Learned estimates of DFT results for materials that may not exist (not first-principles results)

ML-r2SCAN+U run on Zn2Fe7O12 (Cm), at 300 kelvin finished: lattice thermal conductivity at a grain size of 100 nm = 5 W/(m·K)
ML-r2SCAN + SOC run on FrTaSiS5 (P-1) finished: r²SCAN bandgap including SOC = 1.1 eV
ML-r2SCAN run on K3RbAl2TeAs2O13 (P1), at 300 kelvin finished: median velocity of the phonons responsible for heat conduction = 2.0 km/s
ML-r2SCAN run on Zr5Sc5Al3Si (P3m1) finished: crystallographic density Dx = 4.5 g/cm^3
ML-r2SCAN run on Zr3NiIr2Sn2In (Amm2) finished: σ_abs/V for a small spherical nanoparticle in water at λ = 700–1350 nm = 3.4 μm²/μm³
ML-r2SCAN run on Al3V5O8 (C2/m) finished: Young modulus = 287 GPa
ML-r2SCAN with HSE06 band edges run on ZrO2 (Pnma), Gd_Zr center, at the allowed chemical potentials that minimize its formation energy (remark: further charges may be stable) finished: defect formation energy ΔHD,q (q = +1, EF = EV) = 1.4 eV
ML-r2SCAN+rVV10 run on Sc4Te3S3 (R3m) finished: m* of holes parallel to the (001) plane = 0.4 m₀
ML-r2SCAN run on HfNaNiP (P2_1/m) finished: imaginary part of the dielectric constant due to interband transitions at 1 eV = 19
ML-r2SCAN run on Zr2Ti6In9Ga3Pd3 (Pn-3m) finished: real permittivity ε′ at 633 nm = 1
ML-r2SCAN run on Ca3AcN24 (Cmmm) finished: αs (opaque sample) = 77 %
ML-r2SCAN run on Mg4Ag2Ga (R-3m) finished: second-order elastic constant C13 = 33 GPa
ML-r2SCAN run on HfRuTe (F-43m) finished: electron polaron effective mass = 0.12 m₀
ML-r2SCAN run on Ti7Zr8SnC16 (P-1) finished: total density of states (TDOS) at EF = 0.14 per eV per atom
ML-r2SCAN+rVV10 run on Cs2BiTe (I4_1/amd) finished: crystallographic density Dx = 5.1 g/cm^3
ML-r2SCAN run on W2Ni (I4/mcm) finished: saturation magnetisation μ_0M_s = 0.04 T